a Cr(110) coating on LaScO3(001) was studied in ML-r2SCAN+rVV10 with HSE06 band edges, where its electron barrier equals 1.44 eV.